Neural-network predictions:

compound	space group	functional	remark	result
Dy₄TeSe₅	Fdd2	ML-r2SCAN+rVV10	-	me* 0.40 m_e
Ti₂MnRu₄RhB₂	P2/m	ML-DFT (r2SCAN)	-	E_f -0.60 eV per atom
(120)-oriented PtTeO₄ surface	P4₂/m	ML-RPBE	-	DFT-RPBE CO adsorption energy -1.68 eV
Co (0001) bonded to MoO₂ (100) (tugarinovite type)	-	ML-r2SCAN+rVV10	this method failed a lab check	work of separation W_sep 1.93 J m⁻²
monolayer InSe on VS2	-	ML-r2SCAN+rVV10	-	energy per unit area to separate the interface into unrelaxed slabs 0.25 J m⁻²
BaSn₂Te₄	I422	ML-r2SCAN+rVV10	-	E_f -0.70 eV per atom
CoCu₃	P6₃/mmc	ML-DFT (r2SCAN)	-	B0 165 GPa
MgCl₂ (0001) (P3̄m1)/ZnTe (110) (F4̄3m) interface	-	ML-r2SCAN+rVV10	this method failed a lab check	work of separation W_sep 0.15 J m⁻²
Mg2Zn15Ni2	R-3m	ML-DFT (r2SCAN)	-	E_f -0.09 eV per atom
(101)-oriented RbAu₄Te₃ surface	P4/mmm	ML-DFT (r2SCAN)	-	WF 4.18 eV
TiSi₂ (010) (Fddd)/LaRh₂ (111) (Fd3̄m) interface	-	ML-r2SCAN+rVV10	this method failed a lab check	work of separation W_sep 3.25 J m⁻²
Cmcm Pd3S(001) on Fm-3m HfO2(111)	-	ML-r2SCAN+rVV10	this method failed a lab check	work of separation W_sep 1.03 J m⁻²